# Neural-network predictions for real and hypothetical materials (not first-principles results)

We ran an ML model of a learned potential on amorphous S68La23Ti9 oxide and found that its density ρ is 3.62 g/cm3.
When amorphous Al61Y20Sb19 oxide is calculated with an ML model of a learned potential, the density ρ is 3.89 g/cm3.
We ran an ML model of a learned potential on amorphous Ga₉Ge₃₀S₃₀Sb₂₆Te₅ and found that its density ρ is 4.65 g/cm3.
When amorphous Si₀.₄₈Y₀.₄₂Mg₀.₁OxNy (N/(N+O) = 0.15) is calculated with an ML model of a learned potential, the density ρ is 3.85 g/cm3.
When amorphous Al50Sc28Si22 oxide is calculated with an ML model of a learned potential, the density ρ is 2.99 g/cm3.
We ran an ML model of a learned potential on amorphous Al₀.₅Si₀.₄₅Ti₀.₀₅OxNy (N/(N+O) = 0.32) and found that its density ρ is 2.83 g/cm3.
We ran an ML model of a learned potential on amorphous Al85Mg8S7 oxide and found that its density ρ is 2.91 g/cm3.
When amorphous Ta50Al20Sc15Si15 oxide is calculated with an ML model of a learned potential, the density ρ is 5.33 g/cm3.
When amorphous Si₀.₃₉Sr₀.₃₄Mg₀.₂₇O₁.₃₉ is calculated with an ML model of a learned potential, the density ρ is 3.41 g/cm3.
We ran an ML model of a learned potential on amorphous Sc₀.₄₄Al₀.₃₆Y₀.₂O₁.₅ and found that its density ρ is 3.88 g/cm3.
When amorphous Sb67Sc28La5 oxide is calculated with an ML model of a learned potential, the density ρ is 4.46 g/cm3.
We ran an ML model of a learned potential on amorphous Sr46Ta27Si27 oxide and found that its density ρ is 5.00 g/cm3.
We ran an ML model of a learned potential on amorphous Si₀.₈₆Ti₀.₁₄OxNy (N/(N+O) = 0.33) and found that its density ρ is 2.68 g/cm3.
When amorphous Si₀.₆₂La₀.₃₁Ti₀.₀₇O₁.₈₄₅ is calculated with an ML model of a learned potential, the density ρ is 3.67 g/cm3.
When melt-quenched amorphous SiScTiOx (Si:Sc:Ti = 61:31:8) is calculated with an ML model of a learned potential, the density ρ is 2.66 g/cm3.
When amorphous As₁₃Ge₅Sb₁₄Se₆₂Te₆ is calculated with an ML model of a learned potential, the density ρ is 4.66 g/cm3.
We ran an ML model of a learned potential on amorphous As₁₆S₆₅Sb₁₉ and found that its density ρ is 3.42 g/cm3.
We ran an ML model of a learned potential on amorphous As15Se76S9 and found that its density ρ is 3.96 g/cm3.
When amorphous As₄S₇Sb₁₁Se₇₈ is calculated with an ML model of a learned potential, the density ρ is 4.31 g/cm3.
When amorphous As₂₂S₂₂Sb₃₂Se₂₄ is calculated with an ML model of a learned potential, the density ρ is 4.63 g/cm3.
When amorphous Ge₃₀Sb₁₆Se₅₄ is calculated with an ML model of a learned potential, the density ρ is 4.79 g/cm3.
We ran an ML model of a learned potential on amorphous As₁₂Ga₁₃S₇₅ and found that its density ρ is 2.64 g/cm3.
We ran an ML model of a learned potential on amorphous Sb₁₅Se₅₁Si₄Te₃₀ and found that its density ρ is 5.00 g/cm3.
We ran an ML model of a learned potential on amorphous Ge₂₀Sb₄Se₇₆ and found that its density ρ is 4.09 g/cm3.